Estimated by a model fitted to DFT

ML-estimated r2SCAN meta-GGA run on ZrO2 (zirconium dioxide) (P21/c, No. 14), interstitial gold (Au_i) diffusion, monoclinic, q = +1 finished: migration barrier = 2.09 eV